# Predictions of a model fitted to DFT for materials that may not exist (not first-principles results)

ML-DFT-r2SCAN run on rhombohedral Ta20AlSi13Rh4Au (R3m) finished: Debye temperature = 385 K
ML-r2SCAN+rVV10 run on amorphous La55Si28Mg17 oxide (remark: a learned potential made the glass) finished: mean coordination of the cations = 5.8